Rough figures, taken from calculations and perturbed at random.

The electron barrier from the first layer into the second that approximate HSE06 + spin-orbit coupling assigns to the Ga0.125Al0.875As/Ge heterojunction grown on Al0.875Ga0.125As(110) (remark: this method failed a lab check: barrier for electrons) is about -0.12 eV.
The approximate HSE06 + spin-orbit coupling number for the electron barrier from the first layer into the second of the CdTe0.9375S0.0625/Mg0.8125Cd0.1875Te heterojunction grown on CdTe(001) is 0.82 eV.
Based on approximate HSE06 + spin-orbit coupling, the electron barrier from the first layer into the second for Al0.5625Ga0.4375As0.3125Sb0.6875/In0.1875Al0.3125Ga0.5Sb on InAs(001) is estimated at about 0.10 eV.
The entry for the Al0.625In0.375Sb/InP0.5As0.5 heterojunction grown on GaSb(001) records the approximate HSE06 + spin-orbit coupling electron barrier from the first layer into the second as about -1.24 eV.
The approximate dielectric-dependent hybrid + spin-orbit coupling value of the electron barrier from the first layer into the second for the β-Ga0.75Al1.25O3/β-Ga2O3 heterojunction grown on β-Al1.25Ga0.75O3(010) is about -1.4 eV.
Note that the approximate HSE06 + spin-orbit coupling electron barrier from the first layer into the second for ZnS0.125Se0.875/Hg0.5625Zn0.3125Cd0.125S on GaAs(001) is about -1.19 eV.
The electron barrier from the first layer into the second that approximate HSE06 + spin-orbit coupling assigns to the AlSb/Cd0.0625Zn0.9375Te heterojunction grown on AlSb(110) (remark: this method failed a lab check: barrier for electrons) is -0.01 eV.
For the Al0.5Ga0.5As0.875Sb0.125/GaAs heterojunction grown on GaAs(001), approximate HSE06 + spin-orbit coupling gives the electron barrier from the first layer into the second as about -0.5 eV.
Note that the approximate dielectric-dependent hybrid + spin-orbit coupling electron barrier from the first layer into the second for the LaAlO3/SrGeO3 heterojunction grown on LaAlO3(001) (remark: this method failed a lab check: barrier for electrons) is -3.2 eV.
With the approximate HSE06 + spin-orbit coupling functional, the electron barrier from the first layer into the second for In0.3125Al0.6875As0.6875Sb0.3125/Al0.625Ga0.375As0.625Sb0.375 on InP(001) works out to -0.04 eV.
In the case of the CdTe0.9375Se0.0625/Mg0.4375Cd0.5625Te heterojunction grown on CdTe(001), the electron barrier from the first layer into the second from approximate HSE06 + spin-orbit coupling is 0.4 eV.
For the Ga0.6875In0.3125P/GaAs heterojunction grown on GaP0.6875Sb0.3125(001), the electron barrier from the first layer into the second at the approximate HSE06 + spin-orbit coupling level of theory is about -0.43 eV.
Our approximate dielectric-dependent hybrid + spin-orbit coupling estimate of the electron barrier from the first layer into the second for SrZr0.25Ti0.75O3/AgNb0.5Sb0.5O3 on AgNb0.5Sb0.5O3(001) (remark: this method failed a lab check: barrier for electrons) is about -0.07 eV.
System: the Zn0.625Mg0.375S0.5Se0.5/GaAs heterojunction grown on GaAs(110) (remark: this method failed a lab check: barrier for electrons); functional: approximate HSE06 + spin-orbit coupling; electron barrier from the first layer into the second: 0.2 eV.
Property: electron barrier from the first layer into the second; system: the Ge/Hg0.1875Zn0.1875Mg0.625S0.625Se0.375 heterojunction grown on GaAs(110) (remark: this method failed a lab check: barrier for electrons); approximate HSE06 + spin-orbit coupling value: about -0.19 eV.
What does approximate HSE06 + spin-orbit coupling give for the electron barrier from the first layer into the second of In0.625Al0.375As/In0.9375Ga0.0625P on In0.625Al0.375As(001)? about 0.1 eV.
We consider the β-Ga2O3/β-Al1.25In0.25Ga0.5O3 heterojunction grown on β-Ga2O3(001), for which the approximate dielectric-dependent hybrid + spin-orbit coupling electron barrier from the first layer into the second is about 0.72 eV.
